Neural-network predictions for real and hypothetical materials (not calculations).

We ran ML-HSE06, on the structure from r2SCAN+rVV10 on InGaTe3 (space group Cmc21) and found that its high-frequency dielectric constant (HSE06) is 9.8.
We ran ML-r2SCANh on rhombohedral barium orthotellurate (space group No. 148) and found that its electronic dielectric constant is 3.42.
We ran ML-r2SCAN on rhombohedral strontium hafnium oxide (Sr₂Hf₇O₁₆) (space group No. 148) and found that its electronic dielectric constant is 4.26.
We ran ML-r2SCAN on monoclinic silver vanadium tungsten oxide (AgVWO₆) (space group No. 9) and found that its high-frequency dielectric constant ε∞ (r2SCAN) is 5.96.
We ran ML-HSE06 on rhombohedral Ra₂NBr (space group No. 166) and found that its electronic dielectric constant is 4.78.
We ran ML-HSE06 on orthorhombic LiBF₄·H₂O (space group No. 52) and found that its electronic dielectric constant is 1.86.
When orthorhombic strontium aluminum arsenide (Sr₃AlAs₃) (space group No. 64) is calculated with ML-r2SCAN, the high-frequency dielectric constant ε∞ (r2SCAN) is 7.69.
When tetragonal barium nickel titanium oxide (Ba₄NiTi₅O₁₅) (space group No. 123) is calculated with ML-r2SCAN, the high-frequency dielectric constant ε∞ (r2SCAN) is 6.36.
When orthorhombic MgCdH₃Cl₇ (space group No. 47) is calculated with ML-HSE06, the electronic dielectric constant is 2.66.
When monoclinic ZnCuC₂O₆ (space group No. 6) is calculated with ML-r2SCAN, the high-frequency dielectric constant ε∞ (r2SCAN) is 3.56.
We ran ML-r2SCAN and HSE06 on triclinic Ca₂H₃AuBrCl (space group No. 1) and found that its electronic dielectric constant is 3.94.
When hexagonal Ba₁₄Mg₂Zr₁₂Se₂₁O₁₉ (space group No. 194) is calculated with ML-r2SCAN, the electronic dielectric constant is 5.84.
When orthorhombic magnesium scandium sulfide (space group No. 62) is calculated with ML-r2SCAN, the electronic dielectric constant is 6.07.
When Ca2GeO4 (space group P21/c) is calculated with ML-HSE06, the electronic dielectric constant is 3.10.
We ran ML-r2SCAN on triclinic C₁₀H₁₆O₄S₂ (space group No. 2) and found that its electronic dielectric constant is 2.67.
When orthorhombic SrAc₂Se₂S₂ (space group No. 62) is calculated with ML-r2SCAN, the high-frequency dielectric constant ε∞ (r2SCAN) is 5.57.
We ran ML-HSE06 on monoclinic yttrium niobium oxide (YNb₃O₉) (space group No. 12) and found that its electronic dielectric constant is 4.59.
We ran ML-HSE06 on hexagonal barium titanium hafnium oxide (BaTiHf₃O₉) (space group No. 188) and found that its electronic dielectric constant is 3.93.
When monoclinic perrhenyl fluoride (space group No. 13) is calculated with ML-HSE06, the electronic dielectric constant is 3.16.
We ran ML-HSE06 on triclinic Si₁₂H₁₅C₆N₃O₄ (space group No. 1) and found that its electronic dielectric constant is 2.91.
When trigonal lithium potassium molybdate (space group No. 157) is calculated with ML-HSE06, the electronic dielectric constant is 2.51.
We ran ML-HSE06 on monoclinic Ba₈GeMo₇O₃₂ (space group No. 3) and found that its electronic dielectric constant is 3.22.
When Cs2Hg3I8 (space group Cm) is calculated with ML-r2SCAN, the electronic dielectric constant is 4.09.
We ran ML-HSE06, on the structure from r2SCAN on cubic rubidium uranium tin oxide (Rb₄U₃SnO₁₂) (space group No. 229) and found that its electronic dielectric constant is 4.29.
When orthorhombic potassium thioantimonate (space group No. 62) is calculated with ML-HSE06, the electronic dielectric constant is 3.56.
When Mo2Sb2O11 (space group P-1) is calculated with ML-r2SCAN, the electronic dielectric constant is 4.96.
We ran ML-r2SCAN on triclinic Cs₂Li₃Al₅Cu₂Te₁₁ (space group No. 2) and found that its high-frequency dielectric constant ε∞ (r2SCAN) is 5.69.
When hexagonal La₄Sn₂GeO₁₁ (space group No. 194) is calculated with ML-r2SCAN, the high-frequency dielectric constant ε∞ (r2SCAN) is 4.40.
When BiHfSbO6 (space group P312) is calculated with ML-r2SCAN, the high-frequency dielectric constant ε∞ (r2SCAN) is 4.73.
When monoclinic barium molybdenum nitride (BaMoN₃) (space group No. 12) is calculated with ML-r2SCAN, the electronic dielectric constant is 8.8.
When MgMn3S4 (space group P21/m) is calculated with ML-r2SCAN, the high-frequency dielectric constant ε∞ (r2SCAN) is 5.66.
We ran ML-HSEsol on triclinic RbAgCr₄P₂Te₂₀ (space group No. 1) and found that its electronic dielectric constant is 13.3.